Machine-learning estimates, not calculations

| compound | functional | remark | work of separation [J/m²] |
|---|---|---|---|
| P63/mmc Ru(0001) on Pnma IrSi(011) | surrogate r2SCAN+rVV10 | - | 4.1 |
| CuZn(110) on TaN-ended Ta2N(−12−11) (ε-Fe2N structure) | surrogate r2SCAN+rVV10 | this method has passed no lab check, and failed one on pairs that react | 3.1 |
| LaSe(100)/YGe(111) junction | surrogate r2SCAN+rVV10 | - | 1 |
| Rh(111)/PtAl(111) junction | surrogate r2SCAN+rVV10 | - | 4.2 |
| WB(001)/Y<sub>2</sub>BiO<sub>2</sub>(001) junction | surrogate r2SCAN+rVV10 | - | 3 |
| Pt<sub>2</sub>Ge<sub>3</sub>(100)/KAuO<sub>2</sub>(001) junction | surrogate r2SCAN+rVV10 | this method failed a lab check: work of separation | 0.4 |
| P63/mmc LiO(10-12) on Fm-3m SrS(100) | surrogate r2SCAN+rVV10 | - | 1 |
| interface between TiN(001) and InTaO<sub>4</sub>(010) | surrogate r2SCAN+rVV10 | this method failed a lab check: a work of adhesion's change between two substrates | 1.4 |
| SrGa<sub>4</sub>(112)/NbO(100) junction | surrogate r2SCAN+rVV10 | - | 2.7 |
| Pbam Ca2SnO4(010) on P63/mmc CuScO2(10-10) | surrogate r2SCAN+rVV10 | - | 1.5 |
| P63/mmc Sr(10-11) on I4/mmm In(001) | surrogate r2SCAN+rVV10 | - | 1.4 |
| IrSi(011)/Th(100) junction | surrogate r2SCAN+rVV10 | - | 3.7 |